{"compound": "Sn in Ti at 400 K", "method": "ML-DFT (r2SCAN)", "free energy of solute segregation to grain boundaries [eV]": -0.2}
{"compound": "Re dissolved in Pt at 700 K", "method": "ML-DFT (r2SCAN)", "free energy of solute segregation to grain boundaries [eV]": 0.0}
{"compound": "In dissolved in Pt at 550 K", "method": "ML-DFT (r2SCAN)", "free energy of solute segregation to grain boundaries [eV]": -0.2}
{"compound": "H dissolved in Ag at 750 K", "method": "ML-DFT (r2SCAN)", "free energy of solute segregation to grain boundaries [eV]": 0.0}
{"compound": "Te dissolved in Pd at 400 K", "method": "ML-DFT (r2SCAN)", "free energy of solute segregation to grain boundaries [eV]": -0.6}
{"compound": "Li dissolved in Cu at 400 K", "method": "ML-DFT (r2SCAN)", "free energy of solute segregation to grain boundaries [eV]": -0.3}
{"compound": "P dissolved in Al at 550 K", "method": "ML-DFT (r2SCAN)", "free energy of solute segregation to grain boundaries [eV]": -0.6}
{"compound": "Cl dissolved in Au at 700 K", "method": "ML-DFT (r2SCAN)", "free energy of solute segregation to grain boundaries [eV]": -0.5}
{"compound": "As dissolved in W at 450 K", "method": "ML-DFT (r2SCAN)", "free energy of solute segregation to grain boundaries [eV]": -1.9}
{"compound": "As dissolved in Au at 900 K", "method": "ML-DFT (r2SCAN)", "free energy of solute segregation to grain boundaries [eV]": -0.4}
{"compound": "Cd in Al at 750 K", "method": "ML-DFT (r2SCAN)", "free energy of solute segregation to grain boundaries [eV]": -0.4}
{"compound": "Br in Cu at 900 K", "method": "ML-DFT (r2SCAN)", "free energy of solute segregation to grain boundaries [eV]": -1.1}
{"compound": "Y in Au at 700 K", "method": "ML-DFT (r2SCAN)", "free energy of solute segregation to grain boundaries [eV]": -0.4}
{"compound": "Cl in Al at 700 K", "method": "ML-DFT (r2SCAN)", "free energy of solute segregation to grain boundaries [eV]": -1.4}
{"compound": "Hg dissolved in Ag at 550 K", "method": "ML-DFT (r2SCAN)", "free energy of solute segregation to grain boundaries [eV]": -0.1}
{"compound": "Pb dissolved in Rh at 650 K", "method": "ML-DFT (r2SCAN)", "free energy of solute segregation to grain boundaries [eV]": -0.9}
{"compound": "Te dissolved in Al at 800 K", "method": "ML-DFT (r2SCAN)", "free energy of solute segregation to grain boundaries [eV]": -1.1}
{"compound": "K dissolved in Mo at 650 K", "method": "ML-DFT (r2SCAN)", "free energy of solute segregation to grain boundaries [eV]": -2.3}
{"compound": "Mn dissolved in Pt at 400 K", "method": "ML-DFT (r2SCAN)", "free energy of solute segregation to grain boundaries [eV]": 0.1}
{"compound": "Ta in Ru at 650 K", "method": "ML-DFT (r2SCAN)", "free energy of solute segregation to grain boundaries [eV]": -0.3}
{"compound": "C dissolved in Al at 800 K", "method": "ML-DFT (r2SCAN)", "free energy of solute segregation to grain boundaries [eV]": -0.5}
{"compound": "La in Ti at 550 K", "method": "ML-DFT (r2SCAN)", "free energy of solute segregation to grain boundaries [eV]": -0.4}
{"compound": "Ga in W at 850 K", "method": "ML-DFT (r2SCAN)", "free energy of solute segregation to grain boundaries [eV]": -1.0}
{"compound": "Ba-doped hcp-Co at 550 K", "method": "ML-DFT (r2SCAN)", "free energy of solute segregation to grain boundaries [eV]": -2.1}